Surrogate-model predictions

estimated HSE06 hybrid DFT gives the As_C–Mg_Si complex in 4H-carborundum (remark: shallow levels aren't counted) a (0/-) level's depth below the conduction band minimum of 2.26 eV.

surrogate HSE06 hybrid DFT gives the Mg_Ga–Mo_Ga complex in beta-gallium sesquioxide (space group C2/m) (remark: shallow levels aren't counted) a (+/0) level's depth below the conduction band minimum of 1.73 eV.